According to ML-DFT (r2SCAN), the (001) CaSbP₂ surface in P1̄, No. 2 has an electron work function of 3.90 eV.
According to ML-r²SCAN+rVV10, the (011) Fe₆ZnMg₂ surface in F222, No. 22 has an electron work function of 3.90 eV.